Approximate values: calculated results with some random noise added.

What does approximate r2SCAN+rVV10 with HSE06 band edges give for the valence-band offset (film minus the substrate) of a TiO2 (110) [P42/mnm]/MgF2 (110) heterostructure? 3.10 eV.
With the approximate r2SCAN+rVV10 with HSE06 band edges functional, the valence-band offset (film minus the substrate) for a CdTe (110)/cubic La2O3 (110) heterostructure works out to about 1.01 eV.
Within the approximate r2SCAN+rVV10 with HSE06 band edges approximation, the valence-band offset (film minus the substrate) for a MoO3 (100)/cubic CdS (100) heterostructure takes the value about -1.7 eV.
For a Dy2O3 (110)/NaMgF3 (001) heterostructure (remark: 4f levels left out), the valence-band offset (film minus the substrate) at the approximate r2SCAN+rVV10 with HSE06 band edges level of theory is 3.2 eV.
Entry for a LaYO3 (100)/Zn2SnO4 (010) [spinel (110)] heterostructure: approximate r2SCAN+rVV10 with HSE06 band edges valence-band offset (film minus the substrate) = about -0.45 eV.
The entry for a ZnTe (110)/AlSb (110) heterostructure records the approximate r2SCAN+rVV10 with HSE06 band edges valence-band offset (film minus the substrate) as about -0.58 eV.
The approximate r2SCAN+rVV10 with HSE06 band edges number for the valence-band offset (film minus the substrate) of a NbO2 (101)/ZrSe2 (0001) heterostructure is -0.55 eV.
For a GaBO3 (10-11)/cubic GeTe (100) heterostructure, the valence-band offset (film minus the substrate) at the approximate r2SCAN+rVV10 with HSE06 band edges level of theory is about -4.8 eV.
We report the approximate r2SCAN+rVV10 with HSE06 band edges valence-band offset (film minus the substrate) for a Ba3As2O8 (0001)/SiO2 (101) [I-42d] heterostructure as about 6.2 eV.
